Estimates for ideal, clean interfaces

## Cr$_{3}$C$_{2}$(001)/BaMoO$_{3}$(110) interface
ML-predicted r²SCAN+rVV10 results
work of separation: 2.5 J/m²

## Fd-3m HfW2(100) on Pm-3m YPd3(100)
ML-predicted r²SCAN+rVV10 results
work of separation: 4.7 J/m²

## Nd$_{2}$S$_{3}$(101)/PrBr$_{3}$(10-10) interface
ML-predicted r²SCAN+rVV10 results
work of separation: 0.3 J/m²

## Im-3m Na(100) on P63/mmc AuSn(10-11)
ML-predicted r²SCAN+rVV10 results
work of separation: 1.5 J/m²

## Fd-3m TiW(111) [bcc (111)] on Pm-3m TmAu(110)
ML-predicted r²SCAN+rVV10 results
work of separation: 3.2 J/m²

## C2/m Nb2Se(001) on Pm-3m RuAl(100)
ML-predicted r²SCAN+rVV10 results
work of separation: 3.2 J/m²

## NbSe$_{2}$(0001)/Pb$_{3}$O$_{4}$(110) interface
ML-predicted r²SCAN+rVV10 results
remark: this method failed a lab check: work of separation
work of separation: 0.4 J/m²

## Ra(110)/WN(10-10) interface
ML-predicted r²SCAN+rVV10 results
work of separation: 1.8 J/m²

## Cmcm YGe3(010) on I4/m Zr5Te4(100)
ML-predicted r²SCAN+rVV10 results
work of separation: 0.9 J/m²

## V(111)/Ba$_{2}$Bi$_{2}$O$_{5}$(100) interface
ML-predicted r²SCAN+rVV10 results
remark: this method failed a lab check: work of separation
work of separation: 2.4 J/m²

## Fm-3m Cu(100) on Pm-3m ThRh3(100)
ML-predicted r²SCAN+rVV10 results
work of separation: 4 J/m²

## Ge(110)/Ba$_{2}$ZnN$_{2}$(001) interface
ML-predicted r²SCAN+rVV10 results
work of separation: 1 J/m²